Machine-learning estimates, not calculations

With ML-HSE06 hybrid DFT, we obtain for the Sn–Ti complex (SnC–TiC) in 4H-silicon carbide (remark: shallow levels aren't counted) a transition level above valence band (+3/+2) of 0.15 eV.
Calculations on the Ba–Ca complex (BaAl–CaAl) in alpha-aluminum oxide with estimated HSE06 hybrid DFT (remark: shallow levels aren't counted) yield a transition level above valence band (0/-1) of 1.63 eV.
With ML-predicted HSE06 hybrid DFT, we obtain for Sr on Hf's site next to interstitial Co in HfO2 (space group Pca21) (remark: shallow levels aren't counted) a transition level above valence band (+3/+1) of 0.62 eV.
Calculations on La on In's site next to Mn on In's site in bixbyite In2O3 (space group Ia-3) with ML-HSE06 hybrid DFT (remark: shallow levels aren't counted) yield a transition level above valence band (+2/+1) of 0.51 eV.
Calculations on K on Zr's site next to interstitial N in monoclinic ZrO2 (space group P21/c) with ML-estimated HSE06 hybrid DFT (remark: shallow levels aren't counted) yield a transition level above valence band (0/-1) of 1.77 eV.